compound & space group & system & functional & remark & result \\
\hline
3C-SiC(110) covered by Y3Si5 & - & - & ML-r2SCAN meta-GGA & - & interface energy 1.98 J/m2 \\
monoclinic IrS3O9 & Cc & - & ML-HSE06 hybrid DFT & - & estimated Eg 1.74 eV \\
SrIr3P2 & C2/m & (11-2) surface & ML-r2SCAN meta-GGA & - & WF 3.92 eV \\
rhodium(001) bonded to matlockite-structured lanthanum oxybromide (001) & - & - & ML-r2SCAN+rVV10 with HSE06 band edges & - & Ec − EF at the interface 1.69 eV \\
triclinic C16H14O5 & P-1 & - & ML-r2SCAN+rVV10 & - & effective hole mass 8.4 m₀ \\
rhombohedral Ba2SbF & R-3m & - & ML-HSEsol & - & optical dielectric constant 6.51 \\
BaSrSiO3(GeN2) & R3c & - & ML-PBE0 & - & static relative permittivity 12.9 \\
Bi & R-3m & dilute Si solute & ML-r2SCAN+rVV10 & - & solution energy relative to the elemental solute 1.23 eV \\
amorphous SiO2/HfO2 with an oxide layer of 50% Lu and 50% Zr & - & - & ML-r2SCAN meta-GGA & a learned potential made the glass; this method failed a lab check; the HfO2 is largely crystalline & threshold voltage shift -0.143 V \\
cobalt-lutetium-boron metallic glass (84 at.% Co, 10 at.% Lu and 6 at.% B) & - & - & ML-r2SCAN meta-GGA & a learned potential made the glass & energy of formation ΔEf 0.01 eV atom⁻¹ \\
titanium(0001) bonded to B-type pentoxide-structured tantalum pentoxide (111) & - & - & ML-r2SCAN+rVV10 with HSE06 band edges & - & Ec − EF at the interface 0.57 eV \\
triclinic Hg2Mg3O2(AsO4)2 & P-1 & - & ML-r2SCAN+U & - & G-modulus 33.8 GPa \\